Estimates for ideal, clean interfaces

At the surrogate r²SCAN+rVV10 level, a CaF2-type NiSi<sub>2</sub> (110)/hexagonal YCu<sub>5</sub> (10-10) stack shows a separation work of 2.8 J m⁻².
At the surrogate r²SCAN+rVV10 level, C2/m NbAs2(20-1) on P4/mmm FePt(101) shows a separation work of 2.7 J m⁻².
According to surrogate r²SCAN+rVV10, Pnma IrGe(011) on P63/mmc Nb2AlC(0001) has a separation work of 4.4 J m⁻².
At the surrogate r²SCAN+rVV10 level, a tetragonal SrWO<sub>4</sub> (112)/rhombohedral NaYS<sub>2</sub> (0001) stack shows a separation work of 0.5 J m⁻².
According to surrogate r²SCAN+rVV10, Pm-3m NdCd(110) on P63/mmc Zr(10-10) has a separation work of 2.6 J m⁻².
At the surrogate r²SCAN+rVV10 level, an orthorhombic PdGe (011)/tetragonal Ta<sub>2</sub>B (101) stack shows a separation work of 3.9 J m⁻².
At the surrogate r²SCAN+rVV10 level, a cubic Laves phase YPt<sub>2</sub> (100)/TiSi<sub>2</sub> (010) [Cmcm] stack shows a separation work of 3.3 J m⁻².
According to surrogate r²SCAN+rVV10, P3112 V6C5(0001) on P63/mmc C(0001) has a separation work of 0.4 J m⁻².
At the surrogate r²SCAN+rVV10 level, R32 Ni3S2(10-11) on Pm-3m YbIn(110) shows a separation work of 1.9 J m⁻².
At the surrogate r²SCAN+rVV10 level, a β-Co (111)/orthorhombic Nb<sub>2</sub>B<sub>3</sub> (111) stack shows a separation work of 3.9 J m⁻².
At the surrogate r²SCAN+rVV10 level, the thortveitite-structured Y<sub>2</sub>Si<sub>2</sub>O<sub>7</sub> (111)–CoAl (110) interface (remark: this method failed a lab check: a work of adhesion's change between two substrates) shows an ideal work of separation (W<sub>sep</sub>) of 1 J m⁻².
According to surrogate r²SCAN+rVV10, a tetragonal WSi<sub>2</sub> (001)/orthorhombic Zr<sub>3</sub>AlN (021) stack has a separation work of 4 J m⁻².